Surrogate-model predictions for possibly hypothetical materials (not first-principles results):

crystal, symmetry, system, method, surface energy per unit area [J m-2]
RbAg6Te2, "P4/mmm, tetragonal", (101) surface, ML-r²SCAN+rVV10, 0.6